1. ZnMgS (Zn fraction 0.0625)/GaAs0.5625P0.375Sb0.0625 heterojunction, pseudomorphic on GaAs(001): ML-HSE06 + spin-orbit coupling (remark: this method failed a lab check) electron barrier from the first layer into the second -0.3 eV
2. SiGe (Ge fraction 0.25)/SiGe (Ge fraction 0.34375) heterojunction, pseudomorphic on Ge(001): ML-HSE06 + spin-orbit coupling (remark: this method failed a lab check) electron barrier from the first layer into the second 0.1 eV
3. SiGe (Ge fraction 0.78125)/HgMgS (Hg fraction 0.125) heterojunction, pseudomorphic on CdSe(001): ML-HSE06 + spin-orbit coupling (remark: this method failed a lab check) electron barrier from the first layer into the second 0.4 eV
4. CdZnO (Cd fraction 0.0625)/In0.1875Al0.5Ga0.3125N heterojunction, pseudomorphic on Mg0.375Zn0.625O(10−10): ML-HSE06 + spin-orbit coupling (remark: this method failed a lab check) electron barrier from the first layer into the second 0.5 eV
5. InGaN (In fraction 0.3125)/In0.125Al0.5625Ga0.3125N heterojunction, pseudomorphic on AlN(0001): ML-HSE06 + spin-orbit coupling (remark: this method failed a lab check) electron barrier from the first layer into the second 1.1 eV
6. Ge/Al0.0625Ga0.9375As0.875Sb0.125 heterojunction, pseudomorphic on Si0.96Ge0.04(001): ML-HSE06 + spin-orbit coupling (remark: this method failed a lab check) electron barrier from the first layer into the second 0.0 eV
7. Al0.9375Ga0.0625As0.625P0.375/AlGaP (Al fraction 0.5625) heterojunction, pseudomorphic on GaP(110): ML-HSE06 + spin-orbit coupling (remark: this method failed a lab check) electron barrier from the first layer into the second 0.3 eV
8. GaAsSb (Sb fraction 0.4375)/AlAsSb (Sb fraction 0.75) heterojunction, pseudomorphic on In0.49Ga0.51As(110): ML-HSE06 + spin-orbit coupling (remark: this method failed a lab check) electron barrier from the first layer into the second 0.3 eV
9. InAs0.5625P0.4375/Cd0.5Mg0.5S0.5Se0.5 on InP(001): ML-HSE06 + spin-orbit coupling (remark: this method failed a lab check) electron barrier from the first layer into the second 0.5 eV
10. AlSb/InGaP (In fraction 0.9375) heterojunction, pseudomorphic on GaSb(001): ML-HSE06 + spin-orbit coupling (remark: this method failed a lab check) electron barrier from the first layer into the second -1.0 eV
11. GaAs0.875Sb0.125/Si0.84375Ge0.15625 on GaAs(001): ML-HSE06 + spin-orbit coupling (remark: this method failed a lab check) electron barrier from the first layer into the second -0.5 eV
12. AlAs0.75P0.25/In0.9375Ga0.0625As on InP(110): ML-HSE06 + spin-orbit coupling (remark: this method failed a lab check) electron barrier from the first layer into the second -0.7 eV